GeS6SbSc12Se2 (Imm2, no. 44)
functional: ML-r²SCAN
estimated band gap: 0.00 eV